Estimates for ideal, clean interfaces

When P63/mmc Nd(0001) on R-3m KLaTe2(0001) is calculated with ML-estimated r2SCAN+rVV10 (remark: this method failed a lab check: work of separation), the separation work is 0.19 J/m². When Pm-3m PdCu3(100) on P-421m BaSe3(100) is calculated with ML-estimated r2SCAN+rVV10 (remark: this method failed a lab check: work of separation), the separation work is 1.85 J/m².